Calculated results with some random noise added

| crystal | symmetry | case | method | remark | result |
|---|---|---|---|---|---|
| ZnO | P63mc | Fe migration by the interstitial mechanism, wurtzite, charge +2, unpaired electrons: 4 | approximate r2SCAN | - | migration enthalpy (within the (0 0 1) plane) 0.46 eV |
| Sc2O3 | - | interstitial Zr atom carrying total charge +4, bixbyite | approximate r2SCAN | - | migration barrier (in all three dimensions) 3.01 eV |
| zinc-blende ZnS | - | P_int^-1 | approximate r2SCAN | - | migration barrier (in all three dimensions) 0.75 eV |
| ZnTe | - | mobile interstitial Co in charge state +1, zinc-blende, unpaired electrons: 2 | approximate HSE06 | The search reached its limit of time before it had tried every likely hop, so a lower path is likelier than usual | diffusion barrier (in all three dimensions) 0.14 eV |
| wurtzite GaN | - | Sc_Ga with a neighbouring V_Ga, q = -3 | approximate r2SCAN | - | energy barrier for diffusion (excluding formation) (within the (0 0 1) plane) 2.4 eV |
| Ta | - | Ti on the Ta site paired with a Ta vacancy, bcc | approximate r2SCAN | - | diffusion barrier (in all three dimensions) 0.1 eV |
| BAs | F-43m | Ni migration by the interstitial mechanism, zinc-blende, charge 0 | approximate r2SCAN | - | migration barrier (in all three dimensions) 1.05 eV |
| GaAs | F-43m | N migration by the vacancy mechanism, zinc-blende, on As's site, paired with a vacancy of As, charge -1 | approximate r2SCAN | The lowest form's or the saddle's largest moves, in the smaller cell and then in HSE06, add up to over 0.8 Å, so HSE06's value is less sure | migration energy (in all three dimensions) 2.74 eV |
| silicon | - | 0 state of Al_Si bound to a nearest-neighbour Si vacancy, unpaired electrons: 1 | approximate HSE06 | - | rate-limiting migration barrier (in all three dimensions) 1.67 eV |
| Al2O3 | - | Ge on interstitial sites in charge state 0, θ-phase | approximate HSE06 | - | activation energy for migration (along [0 1 0]) 0.34 eV |